Surrogate-model predictions

formula  method  remark  interfacial work of separation [J m-2]
Al (111)–V₂C (111) (ζ-Fe2N structure) interface  ML-r2SCAN+rVV10  this method has passed no lab check, and failed one on pairs that react  3.3
trigonal BeF₂ (10-10)/tetragonal Li₂CN₂ (101)  ML-r2SCAN+rVV10  -  0.6
orthorhombic Pt₂Ge₃ (100)/chalcopyrite AgGaTe₂ (101)  ML-r2SCAN+rVV10  this method failed a lab check: work of separation  1.4
perovskite Ti₃AlC (100)/cubic LuPd (100)  ML-r2SCAN+rVV10  -  3.1
Sr(111) on N-ended MoN(11−20) (δ-MoN structure)  ML-r2SCAN+rVV10  this method has passed no lab check, and failed one on pairs that react  2.3
P213 PdGa(110) on I4/mcm CoSn2(100)  ML-r2SCAN+rVV10  -  2.2
Fm-3m Co2MnGe(111) on R-3m LiPb(11-20)  ML-r2SCAN+rVV10  -  2.4
orthorhombic PtSi (011)/trigonal CaI₂ (0001)  ML-r2SCAN+rVV10  this method failed a lab check: work of separation  0.3